Estimates, from a fitted model

# ML-estimated optical dielectric constant; ML-estimated hardness [gigapascals]; ML-estimated formation energy [eV/atom]
In2FeO4, 4.15, 7.6, -1.79
K0.7Na0.3F, 1.85, 0.410, -2.95
CaNaAs, 7.1, 2.86, -1.02
BaSm2O4, 4.14, 6.4, -3.56
Sm2In3F15, 2.15, 2.70, -3.36
GaO2Tl, 4.57, 3.09, -1.57
Bi0.184Fe0.736O, 6.2, 5.00, -1.41
FeAs3 [Im-3, no. 204], 25.3, 7.2, -0.20
Gd2Cd3I12, 4.68, 0.80, -1.08
Mg0.04Zn0.96Bi2S4, 10.0, 1.35, -0.51
RbCa3F7, 1.99, 1.55, -3.99
Zr0.5Hf0.5F3.1, 2.93, 5.4, -3.66
ScSbF6, 2.47, 2.31, -3.19
RbAlSe2, 3.88, 0.97, -1.37
GaP0.85As0.15, 9.3, 8.6, -0.50